| crystal | symmetry | system | functional | isotopically pure lattice thermal conductivity [W/mK] |
|---|---|---|---|---|
| KSbTe2 | Fd-3m | T/K = 300 | ML-r2SCAN | 0.74 |